formula; space group; system; method; remark; result
interface between a-Tm2Ti2O7 and gallium nitride; -; -; ML-r²SCAN with hybrid band edges; "a learned potential made the glass; this method failed a lab check; 4f levels left out"; electron barrier height 1.0 eV
titanium nitride (001)–rutile-type tin dioxide (101) interface; -; -; ML-r²SCAN+rVV10 with HSE06 band edges; -; n-type Schottky barrier -0.4 eV
I6PtSr; C2/c; Al in an interstitial position; an ML model of the study of a defect (r²SCAN+rVV10, against HSE06's band edges); further charges may be stable; ΔHf of the defect at EF = E_VBM + Eg/2 in its most favorable growth limit 1.6 eV
Cs2Te; Fm-3m; -; ML-r2SCAN; -; average LTC at 300 K excluding isotope scattering, from r2SCAN Boltzmann transport calculations 1.2 W/m-K
Zn2AlSbN4; P-1; N vacancy; ML-r²SCAN with HSE06 band edges; further charges may be stable; (+1/0) charge transition level above the VBM 2.4 eV
InKMgP2; P-62c; -; ML-r2SCAN; -; modulus of rigidity (G) 23 GPa
1L tungsten disulfide on a magnesium(10-10) electrode; -; -; ML-r²SCAN+rVV10 with HSE06 band edges; this method failed a lab check; n-type Schottky barrier 0.4 eV
AsN3Zn2; Imm2; -; ML-HSE06; -; electronic contribution to the dielectric constant 5.4